A substitutional lithium impurity at the strontium site (Li_Sr) in strontium hafnium oxide (I4/mcm, No. 140) (in the growth that favours it most) was studied in ML-r2SCAN with HSE06 band edges (remark: further charges may be stable), where its defect formation energy E^f for a mid-gap Fermi level equals 0.15 eV.

A substitutional copper impurity at the gallium site (Cu_Ga) in AgBe2GaTe4 (I-42m, No. 121) was studied in an ML model of the study of a defect (r2SCAN+rVV10, against HSE06's band edges, with one trapped carrier's self-interaction removed) (remark: further charges may be stable), where its energy of formation of the defect with the Fermi energy at the gap centre, in the growth limit that favours it equals 0.06 eV.